Values estimated by a neural network for known or invented materials (not first-principles results):

Calculations on zirconium replacing lanthanum (ZrLa) in SrLa₂O₄ in No. 227 with ML-r2SCAN with HSE06 band edges (remark: further charges may be stable) yield a trap level Et − Ev (0/−) of 5.02 eV.
Calculations on La₃YSi₄O₁₄ in No. 1 with ML-DFT-r2SCAN yield a high-frequency dielectric constant ε∞ (r2SCAN) of 3.34.